compound & symmetry & case & method & remark & result \\
\hline
KRe$_{3}$Se$_{4}$Cl$_{2}$ & P$\bar{1}$, #2 & potassium vacancy, in the growth that favours it most & ML-r2SCAN+rVV10 with HSE06 band edges & further charges may be stable & energy of defect formation with the Fermi level at the gap centre 0.18 eV \\
BiInSn$_{6}$Te$_{8}$ & Pmm2, #25 & - & ML-HSE06 & - & estimated energy band gap 0.04 eV \\
Mo$_{2}$C on In$_{2}$AsP(001) & - & - & ML-r2SCAN & - & interfacial energy σ 1.30 J/m2 \\
ZnSi5P & P2/c & (010) surface & ML-r2SCAN+rVV10 & - & surface formation energy 1.30 J/m2 \\
single-layer WSe$_{2}$ with an a-Y$_{0.7}$Al$_{0.3}$O$_{1.5}$ overlayer & - & - & ML-r2SCAN with hybrid band edges & a learned potential made the glass; this method failed a lab check & conduction band offset of the insulator with respect to the semiconductor 2.58 eV \\
La2MgSc2Ti2V & R-3m & - & ML-r2SCAN & - & plasma frequency ω$_{p}$ 2.09 eV \\
amorphous Zr65Hf27Si8 oxide & - & - & ML-r2SCAN & a learned potential made the glass & static relative permittivity ε$_{r}$ 20.8 \\
LaGaO$_{3}$/NaTa$_{0.25}$Nb$_{0.75}$O$_{3}$ heterojunction, strained to PrScO$_{3}$ (001) & - & - & an ML model of a dielectric-dependent hybrid + SOC & this method failed a lab check & conduction band offset of the second layer with respect to the first layer -2.02 eV \\
amorphous Si73N15H5O7 at 2.140 g/cm³ & - & - & ML-r2SCAN+rVV10 & a learned potential made the glass & ΔE$_{form}$ -0.32 eV/atom \\
Hf2GeTi & P4/mmm & - & ML-r2SCAN & - & E$_{form}$ -0.41 eV/atom \\
Pd$_{8}$PtAu$_{3}$ & P$\bar{1}$, #2 & neutral gold vacancy, Au-rich & ML-r2SCAN & - & formation enthalpy 1.29 eV \\
WP2 on N-terminated diamond(111) & - & - & ML-r2SCAN & - & interfacial energy σ 4.98 J/m2 \\
Re(0001) on a B-type pentoxide-structured Nb$_{2}$O$_{5}$(110) substrate & - & - & ML-r2SCAN+rVV10 & this method failed a lab check & work of separation 1.48 J/m2 \\
LaRh$_{7}$O$_{12}$ & Im$\bar{3}$, #204 & - & ML-r2SCAN & - & electron effective mass m* 1.43 m₀ \\
(010) BaMn$_{5}$As$_{2}$O$_{9}$ surface & P2/c, #13 & - & ML-r2SCAN+U & - & valence band maximum below the vacuum level 4.36 eV \\
NiAl(110) on a rock salt-structured LiCl(001) substrate & - & - & ML-r2SCAN+rVV10 with HSE06 band edges & - & n-type Schottky barrier height 4.51 eV \\
(110) SrAs$_{6}$ surface & Pm$\bar{3}$m, #221 & - & ML-r2SCAN & - & workfunction 4.00 eV \\
Li$_{2}$ZnOsO$_{6}$ & P$\bar{1}$, #2 & - & ML-r2SCAN & - & electron effective mass m* 1.62 m₀ \\
MgCl(OH) (2L) & - & - & ML-r2SCAN+rVV10 & this method failed a lab check & work of separation 0.381 J/m2 \\
(01$\bar{1}$5) Ta$_{2}$B$_{2}$C surface & R$\bar{3}$m, #166 & - & ML-r2SCAN & - & workfunction 4.16 eV \\
Se & R-3m & dilute Ti solute & ML-r2SCAN+rVV10 & - & heat of solution ΔH$_{sol}$ from the pure element -2.94 eV \\
PtNi$_{2}$ & I4$_{1}$/amd, #141 & - & ML-r2SCAN & - & E$_{form}$ -0.07 eV/atom \\
ScAsS$_{3}$ & Pnma, #62 & iridium at the arsenic position & ML-r2SCAN+rVV10 with HSE06 band edges & further charges may be stable & (+/0) defect level above the top of the valence band 0.37 eV \\
a-Fe–Ta–Ni (85 at.% Fe, 12 at.% Ta and 3 at.% Ni) & - & - & ML-r2SCAN & a learned potential made the glass & ΔE$_{form}$ 0.13 eV/atom \\